Values estimated by a neural network for real and hypothetical materials.

ML-r2SCAN+rVV10 predicts that Cl<sub>5</sub>CsLaNa in No. 9 has a distance to the next valence band of 0.001 eV.
ML-r2SCAN+rVV10 predicts that F<sub>7</sub>H<sub>8</sub>Mo<sub>9</sub>PSi in No. 2 has a distance to the next valence band of 0.029 eV.
ML-r2SCAN gives Ir<sub>2</sub>MgSe<sub>4</sub> in No. 227 a distance to the next valence band of 0.000 eV.
ML-r2SCAN+rVV10 gives C<sub>24</sub>H<sub>24</sub>N<sub>2</sub>O<sub>2</sub> in No. 2 a distance to the next valence band of 0.159 eV.
ML-r2SCAN+rVV10 predicts that AgCaLaSSe<sub>2</sub> in No. 63 has a distance to the next valence band of 0.003 eV.
ML-r2SCAN+rVV10 predicts that Cl<sub>8</sub>I<sub>16</sub>Mg<sub>9</sub>Mn<sub>3</sub> in No. 20 has a distance to the next valence band of 0.044 eV.
ML-r2SCAN predicts that Ba<sub>4</sub>Lu<sub>6</sub>N<sub>18</sub>O<sub>13</sub>S<sub>6</sub>Sr<sub>2</sub> in No. 2 has a distance to the next valence band of 0.028 eV.
ML-r2SCAN+rVV10 gives BrHHfSe in No. 160 a distance to the next valence band of 0.687 eV.
ML-r2SCAN+rVV10 predicts that CsK4Cl5 in Immm has a distance to the next valence band of 0.003 eV.
ML-r2SCAN+rVV10 predicts that Ga4SnSb2S in I-42m has a distance to the next valence band of 0.001 eV.
ML-r2SCAN+rVV10 predicts that H<sub>6</sub>MgO<sub>16</sub>S<sub>4</sub> in No. 2 has a distance to the next valence band of 0.022 eV.
ML-r2SCAN+rVV10 gives Pr<sub>2</sub>Se<sub>5</sub>Zr in No. 63 a distance to the next valence band of 0.371 eV.
ML-r2SCAN+rVV10 gives C<sub>22</sub>H<sub>12</sub>F<sub>8</sub>N<sub>6</sub>VO<sub>2</sub> in No. 2 a distance to the next valence band of 0.438 eV.
ML-r2SCAN gives Ga<sub>3</sub>N<sub>5</sub>Sr<sub>3</sub> in No. 2 a distance to the next valence band of 0.093 eV.
ML-r2SCAN+rVV10 gives Ba2FBr3 in R-3m a distance to the next valence band of 0.005 eV.
ML-r2SCAN gives Li<sub>3</sub>NO<sub>3</sub> in No. 108 a distance to the next valence band of 0.002 eV.